Surrogate-model predictions

Formula	Symmetry	Case	Theory	Remark	Result
α-aluminium oxide	#167	Ca incorporated on the Al sublattice neighboring Be incorporated on the Al sublattice	surrogate HSE06	-	pairing energy ((Be_{Al}–Ca_{Al})^-1 from Be_{Al}^0 + Ca_{Al}^-1, isolated defects minus complex) 0.65 eV
monoclinic HfO2	P21/c	Na on Hf's site next to Si on Hf's site	ML-estimated HSE06	-	pairing energy ((Na_{Hf}–Si_{Hf})^0 from Na_{Hf}^0 + Si_{Hf}^0, isolated defects minus complex) 1.48 eV
beta-Si3N4	P63/m	Mg on Si's site next to interstitial Li	ML-estimated HSE06	shallow levels aren't counted	(0/-1) charge transition level above the VBM 0.77 eV
rutile TiO2	P42/mnm	Be on Ti's site next to Si on O's site	ML-estimated HSE06	shallow levels aren't counted	(+4/+2) charge transition level below the CBM 1.29 eV
wurtzite zinc(II) oxide	-	Mn in an interstitial position neighboring Y incorporated on the Zn sublattice	ML-estimated HSE06	shallow levels aren't counted	(+4/+3) charge transition level above the VBM 0.12 eV
ZrN (zirconium mononitride)	#225	V_{N}-mediated Lu_{N} diffusion, rock-salt	ML-estimated r2SCAN	-	migration barrier 3.87 eV
ordered Hf0.5Zr0.5O2	#7	Y incorporated on the Zr sublattice neighboring Na incorporated on the Hf sublattice, atomically ordered alloy	ML-estimated HSE06	shallow levels aren't counted	(+1/0) charge transition level above the VBM 0.56 eV
rutile stannic oxide	#136	Na in an interstitial position neighboring Mg incorporated on the Sn sublattice	ML-estimated HSE06	-	pairing energy ((Mg_{Sn}–Na_{i})^-1 from Mg_{Sn}^-2 + Na_{i}^+1, isolated defects minus complex) 1.34 eV
quartz-type germanium oxide	-	Na in an interstitial position neighboring P incorporated on the Ge sublattice	estimated HSE06	-	pairing energy ((P_{Ge}–Na_{i})^0 from P_{Ge}^+1 + Na_{i}^-1, isolated defects minus complex) 1.74 eV
CaF2	Fm-3m	Br migration by the vacancy mechanism, fluorite-type, on F's site, paired with a vacancy of F, charge -1	ML-estimated r2SCAN	-	migration barrier 2.88 eV
4H-SiC	P63mc	Be on Si's site next to vanadium (V, which isn't a vacancy) on Si's site	ML-HSE06	shallow levels aren't counted	(-1/-2) charge transition level below the CBM 1.18 eV
AlN (aluminium nitride)	#186	As diffusing interstitially, wurtzite, charge state +1	estimated HSE06	-	migration barrier 1.26 eV